bcc lithium(110)/rhombohedral PtTe(0001) junction by ML-r2SCAN+rVV10 (remark: this method failed a lab check) -> work of separation 1.5 J/m²
trigonal tin diselenide (0001)/M'-GdTaO4(11-1) junction by ML-r2SCAN+rVV10 (remark: this method failed a lab check) -> work of separation 0.4 J/m²
rock-salt magnesium oxide (100)/orthorhombic ScAlN2(110) [wurtzite (10-10)] junction, coincidence cell 2 by ML-r2SCAN+rVV10 (remark: this method failed a lab check) -> work of separation 1.2 J/m²
tetragonal BaNb4O6(001)/half-Heusler HoNiSb(100) junction by ML-r2SCAN+rVV10 (remark: this method failed a lab check) -> work of separation 1.5 J/m²
P-3m1 Co2AlSi2(01-11) on Pnna BiNbO4(010) by ML-r2SCAN+rVV10 (remark: this method failed a lab check) -> work of separation 1.1 J/m²
zircon-type hafnium silicate (100)/tetragonal tin dioxide (110) junction by ML-r2SCAN+rVV10 (remark: this method failed a lab check) -> work of separation 1.5 J/m²
tetragonal tungsten disilicide (110)/orthorhombic arsenic pentoxide (101) junction by ML-r2SCAN+rVV10 (remark: this method failed a lab check) -> work of separation 2.0 J/m²
trigonal tin disulfide (0001)/tetragonal nickel fluoride (100) junction by ML-r2SCAN+rVV10 (remark: this method failed a lab check) -> work of separation 0.2 J/m²
Pm-3m Na3OCl(100) on Fd-3m Ge(110) by ML-r2SCAN+rVV10 (remark: this method failed a lab check) -> work of separation 1.3 J/m²
tetragonal PdHg(110)/fcc copper(111) junction by ML-r2SCAN+rVV10 (remark: this method failed a lab check) -> work of separation 2.6 J/m²
hexagonal silicon nitride (11-20)/triclinic In4Sn3O12(001) junction by ML-r2SCAN+rVV10 (remark: this method failed a lab check) -> work of separation 2.6 J/m²
cubic calcium oxide (100)/cubic tantalum nitride (100) junction by ML-r2SCAN+rVV10 (remark: this method failed a lab check) -> work of separation 1.0 J/m²
rhombohedral bismuth(0001)/tetragonal NbPd3(001) junction by ML-r2SCAN+rVV10 (remark: this method failed a lab check) -> work of separation 2.0 J/m²
cubic strontium fluoride (111)/tetragonal magnesium fluoride (100) junction by ML-r2SCAN+rVV10 (remark: this method failed a lab check) -> work of separation 0.8 J/m²
P4/nmm NaMgAs(101) on I-4 Cu2ZnSnSe4(100) by ML-r2SCAN+rVV10 (remark: this method failed a lab check) -> work of separation 0.7 J/m²
orthorhombic calcium titanate (010)/cubic barium stannate (100) junction by ML-r2SCAN+rVV10 (remark: this method failed a lab check) -> work of separation 2.9 J/m²
tetragonal tin dioxide (101)/cubic Sc4C3(110) junction, coincidence cell 2 by ML-r2SCAN+rVV10 (remark: this method failed a lab check) -> work of separation 3.7 J/m²
tetragonal titanium diantimonide (110)/cubic zirconia(110) junction, coincidence cell 2 by ML-r2SCAN+rVV10 (remark: this method failed a lab check) -> work of separation 1.3 J/m²
cubic cesium hydride (100)/L10 platinum manganese (001) junction, coincidence cell 3 by ML-r2SCAN+rVV10 (remark: this method failed a lab check) -> work of separation 1.3 J/m²
trigonal discandium carbide (0001)/D022 NbGa3(101) junction by ML-r2SCAN+rVV10 (remark: this method failed a lab check) -> work of separation 3.1 J/m²
cubic zinc sulfide (100)/orthorhombic strontium zirconate (010) junction by ML-r2SCAN+rVV10 (remark: this method failed a lab check) -> work of separation 1.3 J/m²
CsCl-type PrHg(110)/monoclinic molybdenum dioxide (10-1) junction by ML-r2SCAN+rVV10 (remark: this method failed a lab check) -> work of separation 2.2 J/m²
cubic yttrium oxide (110)/monoclinic HZO(001) [ferroelectric hafnia (100)] junction by ML-r2SCAN+rVV10 (remark: this method failed a lab check) -> work of separation 2.1 J/m²
cubic magnesium aluminate (100)/zinc-blende zinc telluride (110) junction by ML-r2SCAN+rVV10 (remark: this method failed a lab check) -> work of separation 0.9 J/m²